Ba2Ga(OH)7 (C2/c), (113) surface, from the bulk band edges | ML-r²SCAN | ionization potential (IP) 5.88 eV
Li2ZnGeS4(010) surface (Pc), from the bulk band edges | ML-HSE | ionization potential (IP) 6.99 eV
NaDyPo2(0001) surface (R-3m), from the bulk band edges | ML-r2SCAN+rVV10 (remark: 4f levels left out) | ionization potential (IP) 2.94 eV
Ca2(SO4)2·H2O(11-21) surface (P31), from the bulk band edges | ML-r²SCAN | ionization potential (IP) 7.74 eV